Machine-learning estimates, not calculations

Formula; Symmetry; System; Method; Remark; Result
rhombohedral LaAlO3; R-3c; Ga on Al's site next to interstitial F; ML-estimated DFT-HSE06; shallow levels aren't counted; (+/0) thermodynamic transition level above the valence band edge 0.74 eV
alpha-Al2O3; R-3c, #167; B-Cl pair (B(Al)–Cl(O)); surrogate DFT-HSE06; shallow levels aren't counted; (-/3-) thermodynamic transition level below the conduction band edge 0.25 eV
diamond cubic Si; Fd-3m; interstitial Cu next to interstitial vanadium (V, which isn't a vacancy); ML-estimated DFT-HSE06; -; association energy for Fermi energy at mid-gap (positive means attraction) 0.18 eV
rutile SnO2; -; Ga-Te pair (Ga(Sn)–Te(O)); ML-DFT-HSE06; shallow levels aren't counted; (3+/+) thermodynamic transition level below the conduction band edge 1.62 eV
argutite (GeO2); -; As-I pair (As(Ge)–I(O)); ML-DFT-HSE06; -; association energy for As(Ge)[+] + I(O)[2+] -> (As(Ge)-I(O))[3+] (positive means attraction) -0.75 eV
InP (indium phosphide); -; N-vacancy pair (N(P)–V(In)); ML-predicted DFT-HSE06; -; association energy for N(P)[0] + V(In)[-] -> (N(P)-V(In))[-] (positive means attraction) 0.39 eV
h-BN; P63/mmc; Ag on B's site next to Si on B's site; estimated DFT-HSE06; -; association energy for Ag(B)[2-] + Si(B)[+] -> (Ag(B)-Si(B))[-] (positive means attraction) 2.22 eV
AlN (aluminum nitride); -; Ca-Sn pair (Ca(Al)–Sn(Al)); estimated DFT-HSE06; -; association energy for Ca(Al)[-] + Sn(Al)[-] -> (Ca(Al)-Sn(Al))[2-] (positive means attraction) -0.23 eV
garnet Y3Al5O12; Ia-3d, #230; diffusion of interstitial vanadium, q = +5; ML-estimated DFT-r2SCAN; -; migration barrier 1.59 eV
monoclinic ZrO2; P2_1/c, #14; P-Ta pair (P(O)–Ta(Zr)); surrogate DFT-HSE06; -; association energy for P(O)[5+] + Ta(Zr)[+] -> (P(O)-Ta(Zr))[6+] (positive means attraction) -0.68 eV
monoclinic HfO2; P2_1/c, #14; As-La pair (As(Hf)–La(Hf)); estimated DFT-HSE06; -; association energy for As(Hf)[+] + La(Hf)[-] -> (As(Hf)-La(Hf))[0] (positive means attraction) 0.77 eV
InGaZnO4; P2/m; Cd on Ga's site next to O on Ga's site, an ordered alloy; ML-predicted DFT-HSE06; -; association energy for Cd(Ga)[0] + O(Ga)[2+] -> (Cd(Ga)-O(Ga))[2+] (positive means attraction) 0.72 eV
β-Si3N4; -; C-Cr pair (C(N)–Cr(i)); ML-estimated DFT-HSE06; shallow levels aren't counted; (+/0) thermodynamic transition level above the valence band edge 2.59 eV
zircon-type ZrSiO4; -; vacancy-Ni pair (V(Si)–Ni(i)); ML-predicted DFT-HSE06; -; association energy for neutral pair from neutral constituents (positive means attraction) 5.43 eV
HfZrO4; Pc; Ga on Hf's site next to Ti on Zr's site, an ordered alloy; ML-DFT-HSE06; shallow levels aren't counted; (3-/4-) thermodynamic transition level below the conduction band edge 0.02 eV
zinc-blende ZnS; F-43m; Ag on Zn's site next to Be on Zn's site; surrogate DFT-HSE06; -; association energy for Ag(Zn)[0] + Be(Zn)[+] -> (Ag(Zn)-Be(Zn))[+] (positive means attraction) 0.3 eV
CuAu-I ordered InGaAs2; P-4m2; Al on In's site next to Y on In's site, an ordered alloy; surrogate DFT-HSE06; -; association energy for Fermi energy at the conduction band edge (positive means attraction) -0.02 eV
2H-MoS2; -; Mg-Mg pair (Mg(Mo)–Mg(Mo)); ML-DFT-HSE06; shallow levels aren't counted; (0/-) thermodynamic transition level above the valence band edge 0.37 eV
ZnO (zinc oxide); -; Al-Co pair (Al(Zn)–Co(i)); surrogate DFT-HSE06; -; association energy for Fermi energy at mid-gap (positive means attraction) -0.7 eV
GaAs (gallium arsenide); -; Re-Sc pair (Re(Ga)–Sc(Ga)); surrogate DFT-HSE06; shallow levels aren't counted; (2+/+) thermodynamic transition level above the valence band edge 0.23 eV
CaF2 (calcium fluoride); Fm-3m, #225; Br-vacancy pair (Br(F)–V(F)); ML-DFT-HSE06; shallow levels aren't counted; (2+/+) thermodynamic transition level above the valence band edge 1.59 eV
BeO; P63mc; Pt migration by the interstitial mechanism, wurtzite, charge 0; ML-predicted DFT-r2SCAN; -; migration barrier 0.9 eV
alpha-quartz SiO2; -; Ca-Cd pair (Ca(Si)–Cd(Si)); ML-DFT-HSE06; -; association energy for Ca(Si)[0] + Cd(Si)[0] -> (Ca(Si)-Cd(Si))[0] (positive means attraction) 2.93 eV
C; Fd-3m, #227; Ga-Mg pair (Ga(C)–Mg(C)); ML-estimated DFT-HSE06; -; association energy for Ga(C)[-] + Mg(C)[+] -> (Ga(C)-Mg(C))[0] (positive means attraction) 4.27 eV